# Values estimated by a neural network

With ML-r2SCAN meta-GGA, we obtain for Br3Li7O2 (I4/mmm, tetragonal) (calculated at 300 K) an isotopically pure lattice thermal conductivity of 2.45 W/(m K).
With ML-r²SCAN with HSE06 band edges, we obtain for PtCoO2 on AlGaSb2(001) (remark: this method failed a lab check) an electron barrier of 0.60 eV.
With ML-r2SCAN meta-GGA, we obtain for the CaF6Zr (201) surface (Cmme, orthorhombic) a surface energy of 0.47 J/m2.
Calculations on monolayer platinum diselenide on a titanium carbide (100) electrode with ML-r²SCAN+rVV10 yield a unrelaxed work of separation of 0.65 J/m².
With ML-HSE06 hybrid DFT, we obtain for the AlLiMg4O8Zn2 (107) surface (I4/mmm, tetragonal) (from the bulk band edges) an ionization energy of 5.74 eV.
With ML-DD-RSH-CAM, we obtain for Zr on the Er site (ZrEr) in ErNaS2 (R-3m, rhombohedral) (remark: further charges may be stable; 4f levels left out) a transition level above valence band (0/-1) of 3.74 eV.
Calculations on O8SnSr6 (Cmc21, orthorhombic) with ML-r2SCAN meta-GGA yield an electronic permittivity by r2SCAN of 3.40.
With ML-r²SCAN+rVV10 with HSE06 band edges, we obtain for cubic lead sulfide (100) contacted by cubic Ti3AlN (100) (remark: this method failed a lab check) an electron barrier of -0.18 eV.
Calculations on FeO6Sc3 (R-3, rhombohedral) with ML-r2SCAN meta-GGA yield a static permittivity of 17.4.
Calculations on the monoclinic Nb6C5 (021)/rhombohedral zinc metastannate (11-20) interface with ML-r²SCAN+rVV10 (remark: this method failed a lab check) yield a work of separation of 3.00 J/m².
With ML-r2SCAN meta-GGA, we obtain for BiHf13Mn2P4Ti (P-62m, hexagonal) a plasma frequency of 2.04 eV.
Calculations on ZnH6C5O4 (Imm2, orthorhombic) with ML-r2SCAN meta-GGA yield a bulk modulus of 20.9 GPa.